These calculated values have been blurred a little, so none is exact.

The approximate HSE06 hybrid DFT result for the conduction band step from Si to Si0.5Ge0.5 of the interface of Si0.5Ge0.5 on Si(110) (remark: the alloy is an ordered stand-in) is about -0.06 eV.
With the approximate HSE06 hybrid DFT functional, the conduction band step from GaSb to InAs for the InAs/GaSb(001) heterojunction works out to -0.92 eV.
For the conduction band step from GaAs to AlAs for the AlAs/GaAs(001) heterojunction, the approximate r2SCAN meta-GGA value is 0.30 eV.
For the In0.5Al0.5P/In0.5Ga0.5P(001) heterojunction, the approximate HSE06 hybrid DFT conduction band step from In0.5Ga0.5P to In0.5Al0.5P is 0.26 eV.
The approximate HSE06 hybrid DFT data give the conduction band step from Si to Si0.5Ge0.5 for the interface between the Si0.5Ge0.5 film and the Si(001) substrate (remark: the alloy is an ordered stand-in) as 0.1 eV.
For the conduction band step from Si to Si0.75Ge0.25 for the interface between the Si0.75Ge0.25 film and the Si(110) substrate (remark: the alloy is an ordered stand-in), the approximate HSE06 hybrid DFT value is about -0.1 eV.
Modelling the interface of Si on Si0.75Ge0.25(001) (remark: the alloy is an ordered stand-in) with approximate r2SCAN meta-GGA, one finds that the conduction band step from Si0.75Ge0.25 to Si is 0.0 eV.
For the conduction band step from Si to Si0.75Ge0.25 of the interface between the Si0.75Ge0.25 film and the Si(110) substrate (remark: the alloy is an ordered stand-in), approximate HSE06 hybrid DFT yields 0.0 eV.
Approximate r2SCAN meta-GGA | the In0.5Al0.5P/In0.5Ga0.5P(001) heterojunction | conduction band step from In0.5Ga0.5P to In0.5Al0.5P | about 0.35 eV
The short answer is that the approximate r2SCAN meta-GGA conduction band step from Si to Ge for the Ge/Si(110) interface is 0.1 eV.
For a system consisting of the interface of Si on Si0.75Ge0.25(001) (remark: the alloy is an ordered stand-in), the approximate r2SCAN meta-GGA conduction band step from Si0.75Ge0.25 to Si is -0.2 eV.
With exchange and correlation described by approximate HSE06 hybrid DFT, the conduction band step from Si to Si0.75Ge0.25 for the interface between the Si0.75Ge0.25 film and the Si(001) substrate (remark: the alloy is an ordered stand-in) is 0.05 eV.
We consider the In0.5Ga0.5As/InP(001) heterojunction, for which the approximate r2SCAN meta-GGA conduction band step from InP to In0.5Ga0.5As is -0.47 eV.
Approximate HSE06 hybrid DFT predicts the conduction band step from In0.5Ga0.5P to In0.5Al0.5P for the In0.5Al0.5P/In0.5Ga0.5P(001) heterojunction to be about 0.3 eV.
Note that the approximate HSE06 hybrid DFT conduction band step from Si to Si0.5Ge0.5 for the interface between the Si0.5Ge0.5 film and the Si(110) substrate (remark: the alloy is an ordered stand-in) is about -0.07 eV.
Property: conduction band step from Si0.75Ge0.25 to Si; system: the interface of Si on Si0.75Ge0.25(001) (remark: the alloy is an ordered stand-in); approximate r2SCAN meta-GGA value: about 0.01 eV.
